Crystal	Space group	Functional	Spin-splitting parameter α of the valence band [eV Å]
Ca3C3Te	Cmmm, No. 65	ML-r²SCAN+SOC	0.0000
Ba2PtO4	Pbam, No. 55	ML-r²SCAN+SOC	0.0000
Y5Sc3Te9Se6	Pnma, No. 62	ML-r²SCAN+SOC	0.0000
HgGe(PS4)2	C2/m	ML-r²SCAN+SOC	0.0000
CsHfO3	P21/c	ML-r²SCAN+SOC	0.0000
CsAuCTeS2	C2/m, No. 12	ML-r²SCAN+SOC	0.0000
CsTlSeO4	Cmcm, No. 63	ML-r²SCAN+SOC	0.0000
K2SnTe3Se9O3	C2/c, No. 15	ML-r²SCAN+SOC	0.0000
NaLi2BiCl6	R-3, No. 148	ML-r²SCAN+SOC	0.0000
C12H17NO5S	P-1, No. 2	ML-r²SCAN+SOC	0.0000
Sr3ZnPb2O8	P-3m1	ML-r²SCAN+SOC	0.0000
Cr2W2O9	C2/c, No. 15	ML-r²SCAN+SOC	0.0000